A fitted model's guesses.

ML-r2SCAN run on Mn3CrSe6 (space group R3, No. 146) finished: estimated band gap = 0.00 eV
ML-HSE06 run on BaCu4O5 (space group C2/m, No. 12), (101) face, from the bulk band edges finished: E_vac − E_VBM = 5.21 eV
ML-r2SCAN+rVV10 run on perovskite SrBiO3(011) with an orthorhombic SrV2O6(100) overlayer (remark: this method failed a lab check) finished: interface separation energy = 0.56 J m-2
ML-r2SCAN run on SrPtZn2Ga (space group Imm2, No. 44) finished: shear modulus G = 22.3 GPa
ML-r2SCAN run on Zn5Ag3Au2 (space group C2/m, No. 12) finished: ωp = 7.70 eV
ML-r2SCAN run on crystalline PtW–a-ZrO2 interface, interfacial oxygen 4.5 nm⁻² (remark: a learned potential made the glass) finished: work of separation W_sep without relaxation = 3.10 J m-2
ML-r2SCAN with HSE06 band edges run on BaY2O4 (space group Pnma, No. 62), K atom occupying a Ba lattice site, under the most favorable growth conditions for the defect (remark: further charges may be stable) finished: formation energy (EF = Eg/2) = -0.63 eV
ML-RPBE run on Ag3RuS8 (space group P21/c), (110) surface finished: hydrogen adsorption energy calculated with the RPBE functional = -0.15 eV
ML-r2SCAN run on crystalline Ti3Lu–a-ZrO2 interface (remark: a learned potential made the glass) finished: work of separation W_sep without relaxation = 4.99 J m-2
ML-PBEsol run on CaTeO4 (space group P4/m) finished: shear modulus G = 34.9 GPa
ML-r2SCAN, quasi-harmonic to first order run on Lu2Hf2O7 (space group C2/m, No. 12) finished: r2SCAN-calculated average linear thermal expansivity at T = 300 K = 1.0 ×10⁻⁶ K⁻¹
ML-r2SCAN with HSE06 band edges run on MgPd/InP(001) (remark: this method failed a lab check) finished: n-type Schottky barrier height = 0.26 eV
ML-HSE06 run on α-Sm2Mo3O12, antisite Sm on the Mo sublattice (remark: further charges may be stable; 4f levels left out) finished: acceptor ionization energy (0/-) = 2.31 eV
ML-r2SCAN run on Rb3YSb2Se6 (space group C2/m, No. 12), (001) face finished: E_vac − E_VBM = 2.63 eV
ML-BEEF-vdW, on RPBE's structures run on Sc2PdCu2 (space group I4/mmm), (110) surface finished: BEEF-vdW adsorption energy of CO = -1.53 eV
ML-r2SCAN+rVV10 run on Rh(111) on Ta-ended TaN(10−12) (tungsten carbide structure) (remark: this method failed a lab check) finished: work of interfacial separation per unit area = 5.23 J m-2
ML-r2SCAN run on Ca5LuGe3 (space group Imm2) finished: bulk modulus B = 40.7 GPa
ML-r2SCAN run on Zn3Fe6Cu4Pd15Pb2 (space group P-6m2) finished: bulk modulus B = 154 GPa
ML-r2SCAN+rVV10 with HSE06 band edges run on RhTe2/ML PdSe2 (remark: this method failed a lab check) finished: n-type Schottky barrier height = 1.22 eV
ML-r2SCAN run on AuTeB (space group P4/mbm), (112) surface finished: work function = 4.82 eV
ML-r2SCAN run on NiTi6O13 (space group P-1, No. 2) finished: αV/3 at 300 K = 7.4 ×10⁻⁶ K⁻¹
ML-r2SCAN run on Al2Ga3SnIr6 (space group Cm) finished: ωp = 4.93 eV
ML-r2SCAN run on Sc3MgZn (space group Cmcm, No. 63) finished: resistivity ρ at 300 K = 65 uOhm cm
ML-HSE06 run on Li8TiO6 (space group R-3) finished: enthalpy of formation = -2.22 eV atom⁻¹